Estimates for ideal, clean interfaces

estimated r2SCAN+rVV10 run on Fm-3m InTe(111) on I41/a SrMoO4(112) (remark: this method failed a lab check: work of separation) finished: ideal work of separation = 0.5 J/m^2
estimated r2SCAN+rVV10 run on PtSn2(111) [Fm-3m]/SnSe(100) [Pnma] interface (remark: this method failed a lab check: work of separation) finished: ideal work of separation = 0.6 J/m^2
estimated r2SCAN+rVV10 run on Ta2Si(101) [I4/mcm]/Nb3Si(100) [P42/n] interface finished: ideal work of separation = 4.1 J/m^2
estimated r2SCAN+rVV10 run on Pb(111) [Fm-3m]/Li(100) [Im-3m] interface finished: ideal work of separation = 1.3 J/m^2
estimated r2SCAN+rVV10 run on PtO2(010) [Pnnm]/YScO3(100) [Pnma] interface finished: ideal work of separation = 2 J/m^2
estimated r2SCAN+rVV10 run on Pt(001) on HfN(110) (rock salt structure) (remark: this method has passed no lab check, and failed one on pairs that react) finished: ideal work of separation = 4.6 J/m^2
estimated r2SCAN+rVV10 run on Y2C(0001) [R-3m]/TaSb2(20-1) [C2/m] interface finished: ideal work of separation = 2.6 J/m^2
estimated r2SCAN+rVV10 run on Cu6Sn5(100) [C2/c]/LiPd(0001) [P-6m2] interface finished: ideal work of separation = 2.3 J/m^2
estimated r2SCAN+rVV10 run on ZrSi2(001) [Cmcm]/Ni2Si(001) [Pnma] interface finished: ideal work of separation = 3.8 J/m^2
estimated r2SCAN+rVV10 run on MoC(10-10) [P-6m2]/ThS2(100) [Pnma] interface (remark: this method failed a lab check: work of separation) finished: ideal work of separation = 1.2 J/m^2
estimated r2SCAN+rVV10 run on Au(110) [Fm-3m]/Sr2Nb2O7(010) [Cmc21] interface (remark: this method failed a lab check: work of separation) finished: ideal work of separation = 0.7 J/m^2
estimated r2SCAN+rVV10 run on Hf3Si2(100) [P4/mbm]/NbTe2(10-1) [C2/m] interface finished: ideal work of separation = 2.3 J/m^2
estimated r2SCAN+rVV10 run on Pnma CoB(001) on Pnma Ni2Si(001) finished: ideal work of separation = 4.6 J/m^2
estimated r2SCAN+rVV10 run on FeCo(110) [Pm-3m]/OsP2(101) [Pnnm] interface (remark: this method failed a lab check: work of separation) finished: ideal work of separation = 3.4 J/m^2
estimated r2SCAN+rVV10 run on NiSi3P4(102) [I-42m]/Sr2B2O5(101) [P21/c] interface finished: ideal work of separation = 0.5 J/m^2
estimated r2SCAN+rVV10 run on P6422 TaSi2(10-10) on Pm-3m ScF3(110) (remark: this method failed a lab check: work of separation) finished: ideal work of separation = 1.1 J/m^2
estimated r2SCAN+rVV10 run on interface between Pt3Sn(111) and MgSiN2(100) (remark: this method failed its lab check) finished: ideal work of separation = 2.2 J/m^2
estimated r2SCAN+rVV10 run on Pm-3n V3Sb(100) on I4/m Ti5Te4(100) finished: ideal work of separation = 1.5 J/m^2
estimated r2SCAN+rVV10 run on AgIn5Se8(001) [P-42m]/MgO(100) [Fm-3m] interface finished: ideal work of separation = 0.5 J/m^2
estimated r2SCAN+rVV10 run on Pt(111) [Fm-3m]/Ba3V2O8(01-12) [R-3m] interface (remark: this method failed a lab check: work of separation) finished: ideal work of separation = 0.8 J/m^2
estimated r2SCAN+rVV10 run on Pm-3m TmIn3(111) on P63/mmc MoS2(0001) (remark: this method failed a lab check: work of separation) finished: ideal work of separation = 0.7 J/m^2
estimated r2SCAN+rVV10 run on interface between Al(001) and B-ended ReB2(0001) (remark: this method has passed no lab check, and failed one on pairs that react) finished: ideal work of separation = 2.2 J/m^2
estimated r2SCAN+rVV10 run on Co2Si(001) [Pnma]/Th(110) [Fm-3m] interface finished: ideal work of separation = 3.8 J/m^2
estimated r2SCAN+rVV10 run on Ti5Se4(100) [I4/m]/SrN6(011) [Fddd] interface (remark: this method failed a lab check: work of separation) finished: ideal work of separation = 0.5 J/m^2
estimated r2SCAN+rVV10 run on Ru(10-11) [P63/mmc]/SiO2(001) [P41212] interface (remark: this method failed a lab check: work of separation) finished: ideal work of separation = 2.3 J/m^2
estimated r2SCAN+rVV10 run on Ti3InN(100) [Pm-3m]/ZrAl3(001) [I4/mmm] interface finished: ideal work of separation = 4 J/m^2
estimated r2SCAN+rVV10 run on CuSe2(101) [Pnnm]/TbAs(100) [Fm-3m] interface finished: ideal work of separation = 0.7 J/m^2
estimated r2SCAN+rVV10 run on Ge(110) [Fd-3m]/Ge2ON2(110) [Cmc21] interface finished: ideal work of separation = 1.6 J/m^2
estimated r2SCAN+rVV10 run on MoC(10-10) [P-6m2]/Dy2O3(110) [Ia-3] interface (remark: this method failed a lab check: work of separation) finished: ideal work of separation = 1.4 J/m^2
estimated r2SCAN+rVV10 run on I4/mmm In(101) on Cmcm ScGe(111) finished: ideal work of separation = 1.2 J/m^2
estimated r2SCAN+rVV10 run on MoP(0001) [P-6m2]/ThOS(001) [P4/nmm] interface (remark: this method failed a lab check: work of separation) finished: ideal work of separation = 2.6 J/m^2
estimated r2SCAN+rVV10 run on Ti(0001) [P63/mmc]/AlAs(111)A [F-43m] interface (remark: this method failed a lab check: work of separation) finished: ideal work of separation = 2.8 J/m^2